# Predictions of a model fitted to DFT for known or invented materials (not calculations)

Crystal & Symmetry & Case & Theory & Surface energy [J/m2] \\
\hline
Au₇Pd(110) surface & Fm-3m & - & ML-r2SCAN meta-GGA & 1.1 \\
n = 3 Ruddlesden-Popper Ti₃Ca₄O₁₀(001) surface & - & - & ML-r2SCAN+rVV10 & 1.1 \\
InCa₃Ge₂(100) surface & Pnma & - & ML-r2SCAN meta-GGA & 0.7 \\
Pb₂CuSr₈(201) surface & C2/m & - & ML-r2SCAN meta-GGA & 0.4 \\
TaHfInO₆(0001) surface & P312 & - & ML-r2SCAN meta-GGA & 1.0 \\
Cr₃C(0001) surface & P-6m2 & - & ML-DFT (PBEsol) & 3.1 \\
CrV₃Ge₄(11-23) surface & R3 & - & ML-r2SCAN meta-GGA & 1.5 \\
Nb₂Cu₃O₈(100) surface & P-1 & - & ML-r2SCAN meta-GGA & 0.8 \\
Rh₂Ti₄Mg(001) surface & I4/mmm & - & ML-r2SCAN meta-GGA & 1.4 \\
LiIrPt3 & Pm-3m & (210) surface & ML-r2SCAN meta-GGA & 1.9 \\
ordered MgTe₀.₈S₀.₂(010) surface & Imm2 & - & ML-r2SCAN+rVV10 & 0.5 \\
ScSi₂(130) surface & Cmcm & - & ML-r2SCAN meta-GGA & 1.2 \\
Fe2Ir4NiBe & P4/mmm & (001) surface & ML-r2SCAN meta-GGA & 2.8 \\
ordered PbSe₀.₂S₀.₈(101) surface & I4/m & - & ML-r2SCAN meta-GGA & 0.3 \\
TiPbBa₂O₆(010) surface & Pmc2₁ & - & ML-r2SCAN meta-GGA & 0.9 \\
NiFe₂B(211) surface & I-4 & - & ML-r2SCAN meta-GGA & 2.6 \\